Machine-learning estimates, not calculations

Task: estimate the surrogate HSE result for Re migration by the vacancy mechanism in HfO2 in Pca21 (polar orthorhombic, on Hf's site, paired with a vacancy of Hf, charge -1).
Answer: migration barrier 3.28 eV

Q: What does ML-estimated r²SCAN give for diffusion of the Be_{Zr}-V_{Zr} complex in zirconium dioxide in P2₁/c (monoclinic, q = -6)?
A: The migration barrier is 1.83 eV.